Machine-learning estimates, not calculations

When tetragonal Cu2HgSiTe4 (110) grown on monoclinic SrBi2O4 (100) is calculated with ML-r²SCAN+rVV10, the work per unit area to separate the interface into two free surfaces is 0.38 J/m².

We ran ML-r²SCAN+rVV10 on cubic Mo3Ge (110) grown on cubic Ag2O (110) (remark: this method failed a lab check: work of separation) and found that its work per unit area to separate the interface into two free surfaces is 4.7 J/m².

When rhombohedral MgTiO3 (01-12) grown on cubic BaF2 (111) is calculated with ML-r²SCAN+rVV10, the work per unit area to separate the interface into two free surfaces is 1.08 J/m².

When Cmc21 WP2(010) on Pnma SrCaGe(100) is calculated with ML-r²SCAN+rVV10 (remark: this method failed a lab check: work of separation), the work per unit area to separate the interface into two free surfaces is 1.58 J/m².

We ran ML-r²SCAN+rVV10 on hexagonal NiSb (0001) grown on β-Co (100) and found that its work per unit area to separate the interface into two free surfaces is 3.5 J/m².

We ran ML-r²SCAN+rVV10 on body-centered tetragonal Pa (101) grown on hexagonal La10Si8O3 (10-10) and found that its work per unit area to separate the interface into two free surfaces is 2.55 J/m².

When orthorhombic Ca2SiO4 (010) grown on HfO2 (011) [Pbca] is calculated with ML-r²SCAN+rVV10, the work per unit area to separate the interface into two free surfaces is 2.38 J/m².

When tetragonal Mo5Ge3 (100) grown on face-centered cubic Pd (100) is calculated with ML-r²SCAN+rVV10, the work per unit area to separate the interface into two free surfaces is 3.62 J/m².

We ran ML-r²SCAN+rVV10 on R-3m NaInS2(10-14) on R-3c PrAlO3(01-12) and found that its work per unit area to separate the interface into two free surfaces is 0.93 J/m².

When Ni (111) deposited on orthorhombic perovskite-structured YAlO3 (100) is calculated with ML-r²SCAN+rVV10 (remark: this method failed a lab check: a work of adhesion's change between two substrates), the reversible work per unit area to separate the interface into two free surfaces is 1.51 J/m².

When cubic AuZn (100) grown on cubic Ta3Al2C (100) is calculated with ML-r²SCAN+rVV10, the work per unit area to separate the interface into two free surfaces is 3.71 J/m².

We ran ML-r²SCAN+rVV10 on cubic Si (100) grown on cubic NaCl (110) and found that its work per unit area to separate the interface into two free surfaces is 0.52 J/m².

When P4/mmm CuAu(001) on Pm-3m CsCl(110) is calculated with ML-r²SCAN+rVV10 (remark: this method failed a lab check: work of separation), the work per unit area to separate the interface into two free surfaces is 0.59 J/m².

We ran ML-r²SCAN+rVV10 on I4/mcm Zr2Si(001) on Fm-3m TaC(100) and found that its work per unit area to separate the interface into two free surfaces is 3.17 J/m².

We ran ML-r²SCAN+rVV10 on B2 YbIn (110) grown on monoclinic Nb6C5 (11-1) and found that its work per unit area to separate the interface into two free surfaces is 2.88 J/m².

We ran ML-r²SCAN+rVV10 on antifluorite Be2C (111) grown on hexagonal GaN (0001)B and found that its work per unit area to separate the interface into two free surfaces is 2.67 J/m².

When cubic ZrN (100) grown on tetragonal Cu2HgSiTe4 (001) is calculated with ML-r²SCAN+rVV10 (remark: this method failed a lab check: work of separation), the work per unit area to separate the interface into two free surfaces is 1.12 J/m².

We ran ML-r²SCAN+rVV10 on hexagonal CuS (0001) grown on cubic MgPd (111) and found that its work per unit area to separate the interface into two free surfaces is 1.99 J/m².

When Pm-3m Sc3InN(110) on F-43m CuI(110) is calculated with ML-r²SCAN+rVV10 (remark: this method failed a lab check: work of separation), the work per unit area to separate the interface into two free surfaces is 1.69 J/m².

When cubic ScAs (100) grown on hexagonal ZnO (11-20) is calculated with ML-r²SCAN+rVV10 (remark: this method failed a lab check: work of separation), the work per unit area to separate the interface into two free surfaces is 2.39 J/m².

We ran ML-r²SCAN+rVV10 on orthorhombic LaBO3 (100) grown on orthorhombic Bi2SiO5 (110) and found that its work per unit area to separate the interface into two free surfaces is 1.05 J/m².

When P63/mmc Sr(0001) on Fm-3m Pt(111) is calculated with ML-r²SCAN+rVV10, the work per unit area to separate the interface into two free surfaces is 3.3 J/m².

When orthorhombic Pd2B (110) grown on tetragonal Hf5Te4 (110) is calculated with ML-r²SCAN+rVV10, the work per unit area to separate the interface into two free surfaces is 1.65 J/m².

When Fd-3m ZrMo2(110) on I4/m Zr5Te4(100) is calculated with ML-r²SCAN+rVV10, the work per unit area to separate the interface into two free surfaces is 2.02 J/m².